Learned estimates of DFT results for possibly hypothetical materials:

When Nb2Ti3Nd2Ba4O18 [R-3m] is calculated with ML-r2SCAN shifted to the HSE06 gap (remark: 4f levels left out), the predicted onset above band gap is 0.230 eV.
We ran ML-r2SCAN shifted to the HSE06 gap on LiHf2As3O12 [R-3c] and found that its predicted onset above band gap is 0.640 eV.
When TaInCa2N4 [I-42m] is calculated with ML-r2SCAN shifted to the HSE06 gap, the predicted onset above band gap is 0.494 eV.
When Ni2PuO6H [P1] is calculated with ML-r2SCAN shifted to the HSE06 gap, the predicted onset above band gap is 0.115 eV.